Estimates from a network trained on simulations for possibly hypothetical materials

| Formula | Method | Interface energy [J/m²] |
|---|---|---|
| WN/In<sub>2</sub>AsP(110) interface | ML-r2SCAN meta-GGA | -0.9 |
| TaN/BP(001) interface | ML-r2SCAN meta-GGA | -0.6 |
| TiNi3 on Ge(001) | ML-r2SCAN meta-GGA | 1.0 |
| BaSi/ZnO(000-1) interface | ML-r2SCAN meta-GGA | -2.8 |
| Eu/ZnO(10-10) interface | ML-r2SCAN meta-GGA | -5.2 |
| PtGa<sub>2</sub>/BP(110) interface | ML-r2SCAN meta-GGA | 1.7 |
| WP2 on GaP(001) | ML-r2SCAN meta-GGA | 1.5 |
| ScNi2 on InGaP2(001) | ML-r2SCAN meta-GGA | -0.4 |
| Hf<sub>4</sub>CuSi<sub>4</sub>/6H-SiC(0001) interface | ML-r2SCAN meta-GGA | 1.7 |
| Ti<sub>5</sub>Ge<sub>3</sub>/4H-SiC(0001) interface | ML-r2SCAN meta-GGA | 2.0 |
| Fe/InAlP<sub>2</sub>(001) interface | ML-r2SCAN meta-GGA | 3.0 |
| PtGe<sub>2</sub>/Si(111) interface, with W segregated at the interface | ML-r2SCAN meta-GGA | 0.7 |